Surrogate-model predictions

Formula  Symmetry  System  Functional  Remark  Result
baddeleyite (ZrO2)  -  first-neighbour pair formed by substitutional Si on the Zr site and the W_Zr substitutional defect  ML-predicted HSE06  shallow levels aren't counted  ε(+3/+2) above the valence band maximum 0.34 eV
α-quartz SiO2  -  As occupying one O site paired with interstitial Li at nearest-neighbour distance  ML-predicted HSE06  shallow levels aren't counted  +3/+2 level relative to the VBM 0.58 eV
beta-Si3N4  P63/m  Be replacing a Si atom next to a vacant N site  ML-predicted HSE06  shallow levels aren't counted  ε(+2/+1) referenced to the valence band edge 0.01 eV
diamond cubic Si  Fd-3m  interstitial Cu as a nearest neighbour of an interstitial O atom  surrogate HSE06  shallow levels aren't counted  thermodynamic +1/0 level above the valence band 1.07 eV
beta-Ga2O3  C2/m  F on O's site next to interstitial C  ML-estimated HSE06  shallow levels aren't counted  (+2/+1) level measured from the valence band maximum 2.69 eV
HfZrO4  Pc  substitutional Ga on the Hf site and the Te_O substitutional defect side by side, an ordered alloy  ML-HSE06  shallow levels aren't counted  location of ε(+7/+5) above the valence band edge 0.69 eV
zincite (ZnO)  -  H atom at an interstitial site beside an extra, interstitial C atom  ML-estimated HSE06  shallow levels aren't counted  ε(+3/+2) − E_V 0.49 eV
monoclinic HfO2  -  complex of potassium in place of one hafnium atom and a scandium atom occupying a hafnium site  surrogate HSE06  shallow levels aren't counted  thermodynamic charge transition level (0/-1) from the valence band 1.17 eV
sapphire (Al2O3)  -  As_Al substitutional defect directly beside one Ca atom in place of a host Al atom  ML-predicted HSE06  shallow levels aren't counted  thermodynamic charge transition level (+1/-1) from the valence band 4.32 eV
wurtzite AlN  -  N vacancy paired with La occupying one Al site at nearest-neighbour distance  ML-HSE06  shallow levels aren't counted  position of the +3/+2 level above the VBM 1.16 eV
diamond  -  Ge on C's site next to interstitial Be  estimated HSE06  shallow levels aren't counted  +1/0 level relative to the VBM 3.26 eV
wurtzite GaN  -  interstitial Fe next to a single Be interstitial  surrogate HSE06  shallow levels aren't counted  +4/+3 level, VBM-referenced 0.22 eV
rutile SnO2  -  nearest-neighbour pair of Si at a site normally held by Sn and substitutional Ga on the Sn site  estimated HSE06  shallow levels aren't counted  transition level above valence band (0/-1) 1.15 eV
cubic Y2O3  -  complex of Cu on the Y sublattice and S substituting for O at nearest-neighbour separation  ML-HSE06  shallow levels aren't counted  ε(0/-1) − E_V 2.64 eV
diamond-cubic Ge  Fd-3m  complex of sulfur replacing a germanium atom and an extra, interstitial nickel atom  surrogate HSE06  shallow levels aren't counted  position of the +1/0 level above the VBM 0.25 eV
zinc-blende SiGe  -  complex of substitutional Au on the Ge sublattice and a F_i interstitial, an ordered alloy  ML-HSE06  shallow levels aren't counted  transition level above valence band (+1/0) 0.13 eV
rutile TiO2  -  substitutional silicon on the titanium sublattice next to a N_i interstitial  surrogate HSE06  shallow levels aren't counted  energy of the 0/-1 transition above the valence band top 2.11 eV
alpha-quartz GeO2  P3121  C_O substitutional defect in the first coordination shell of one Be atom in place of a host Ge atom  ML-HSE06  shallow levels aren't counted  0/-1 level, VBM-referenced 4.65 eV
cubic BAs  F-43m  nearest-neighbour pair of Cl occupying one As site and the Al-on-B substitution  estimated HSE06  shallow levels aren't counted  transition level for +1/0 relative to the VBM 1.11 eV
4H-SiC  -  nearest-neighbour pair of the N interstitial and Al at a site normally held by Si  estimated HSE06  shallow levels aren't counted  position of the -1/-2 level above the VBM 2.65 eV
zinc-blende InP  -  first-neighbour pair formed by a single Sn atom replacing In and N substituting for P  estimated HSE06  shallow levels aren't counted  E(+1/0) − E_VBM 1.26 eV
ZrSiO4  I41/amd  H_i interstitial beside a Mg atom occupying a Si site  surrogate HSE06  shallow levels aren't counted  transition level above valence band (+2/+1) 0.38 eV
zinc-blende ZnS  -  substitutional Mn on the Zn site adjacent to an interstitial F atom  estimated HSE06  shallow levels aren't counted  -1/-2 thermodynamic level (from VBM) 3.21 eV
orthorhombic Si2N2O  -  nitrogen atom occupying an oxygen site paired with a chlorine atom at an interstitial site  surrogate HSE06  shallow levels aren't counted  transition level above valence band (0/-2) 3.88 eV